{"formula": "(121) YbIrIn3 surface", "sg": "No. 62", "xc": "ML-r2SCAN", "WF [eV]": 3.95}
{"formula": "a-Ni0.95La0.03Se0.02", "xc": "ML-r2SCAN", "remark": "a learned potential made the glass; the modulus is about 15% above a fully relaxed glass's", "elastic modulus (E) [GPa]": 118}